{"formula": "Ba11Nb3O18(1 0 0) slab", "sg": "C2/c, #15", "xc": "ML-RPBE", "RPBE adsorption energy of C [eV]": 4.12}
{"formula": "C4HfRh3(2 1 1) slab", "sg": "Pm-3m, #221", "xc": "ML-r2SCAN", "meta-GGA (r2SCAN) adsorption energy for *N [eV]": -0.79}
{"formula": "O2Sc3Se2(3 1 -2) slab", "sg": "C2/m, #12", "xc": "an ML model of the study of adsorption in HSE06 (starting from r²SCAN's structures)", "H adsorption energy (HSE06) [eV]": -0.20}
{"formula": "InNi4Y(1 1 0) slab", "sg": "C2/m, #12", "xc": "an ML model of the study of adsorption in HSE06 (starting from r²SCAN's structures)", "N adsorption energy (HSE06) [eV]": -0.72}
{"formula": "Pt3Be2", "sg": "P-3m1", "case": "(0001) surface", "xc": "an ML model of the study of adsorption in HSE06 (starting from r²SCAN's structures)", "H adsorption energy (HSE06) [eV]": -0.48}
{"formula": "AuSn2Sr(0 1 0) slab", "sg": "Cmcm, #63", "xc": "an ML model of the study of adsorption in HSE06 (starting from r²SCAN's structures)", "CO adsorption energy (HSE06) [eV]": -0.28}
{"formula": "Pd2AgAu3", "sg": "Fddd", "case": "(013) surface", "xc": "an ML model of the study of adsorption in HSE06+D4 (starting from r²SCAN's structures)", "ΔE_ads(HCOO) at the HSE06-D4 level [eV]": -0.98}
{"formula": "TiO", "sg": "P-62m", "case": "(10-11) surface", "xc": "an ML model of the study of adsorption in HSE06+D4 (starting from r²SCAN's structures)", "ΔE_ads of S (HSE06-D4) [eV]": -3.08}
{"formula": "Sc6InGa2", "sg": "Immm", "case": "(010) surface", "xc": "ML-RPBE", "RPBE adsorption energy of H [eV]": -1.02}
{"formula": "NbCoZnGa5", "sg": "I4/mmm", "case": "(118) surface", "xc": "ML-BEEF-vdW, on RPBE's structures", "ΔE_OOH* (BEEF-vdW) [eV]": 2.75}
{"formula": "Ni2Ti(1 0 3) slab", "sg": "I4/mmm, #139", "xc": "ML-RPBE", "RPBE adsorption energy of O [eV]": -1.70}
{"formula": "Pt3Sc2Zn(2 0 1) slab", "sg": "P4/mmm, #123", "xc": "ML-r2SCAN", "meta-GGA (r2SCAN) adsorption energy for *S [eV]": -2.29}
{"formula": "AlO6SnTa(0 0 1) slab", "sg": "P2_1, #4", "xc": "an ML model of the study of adsorption in HSE06+D4 (starting from r²SCAN's structures)", "ΔE_ads of O (HSE06-D4) [eV]": 3.16}
{"formula": "AgScZn4(3 1 1) slab", "sg": "F-43m, #216", "xc": "ML-r2SCAN", "meta-GGA (r2SCAN) adsorption energy for *Cl [eV]": -2.41}
{"formula": "Na2VO3", "sg": "C2/m", "case": "(131) surface", "xc": "ML-RPBE", "RPBE adsorption energy of S [eV]": -0.27}
{"formula": "Hf2O4Rb(1 1 1) slab", "sg": "Fd-3m, #227", "xc": "ML-RPBE", "adsorption energy of CO calculated with the RPBE functional [eV]": -1.14}
{"formula": "NiSb2W(10-14) slab", "sg": "P6_3/mmc, #194", "xc": "ML-RPBE", "RPBE adsorption energy of O [eV]": -0.43}
{"formula": "Mn2Ir3CO10", "sg": "I41/amd", "case": "(001) surface", "xc": "an ML model of the study of adsorption in HSE06 (starting from r²SCAN's structures)", "H2O adsorption energy (HSE06) [eV]": -1.16}
{"formula": "BiCoSc4(1 3 -1) slab", "sg": "C2/c, #15", "xc": "ML-RPBE", "RPBE adsorption energy of Cl [eV]": -2.79}
{"formula": "Ac2AsSe(11-23) slab", "sg": "R-3m, #166", "xc": "an ML model of the study of adsorption in HSE06 (starting from r²SCAN's structures)", "CH3 adsorption energy (HSE06) [eV]": 0.56}
{"formula": "AgAsZn(11-21) slab", "sg": "P-62m, #189", "xc": "ML-RPBE", "RPBE adsorption energy of N [eV]": 1.59}
{"formula": "CInTa2(0001) slab", "sg": "P6_3/mmc, #194", "xc": "an ML model of the study of adsorption in HSE06+D4 (starting from r²SCAN's structures)", "ΔE_ads of H (HSE06-D4) [eV]": -1.42}
{"formula": "Li3Fe4VO8", "sg": "C2/m", "case": "(11-1) surface", "xc": "ML-RPBE", "adsorption energy of CO calculated with the RPBE functional [eV]": -0.70}
{"formula": "BaCoSn4(0 2 1) slab", "sg": "Cmcm, #63", "xc": "an ML model of the study of adsorption in HSE06+D4 (starting from r²SCAN's structures)", "ΔE_ads of S (HSE06-D4) [eV]": -1.36}